* NaMnHf2O6 in I-4: ML-r²SCAN+U and HSE06 electronic permittivity 4.3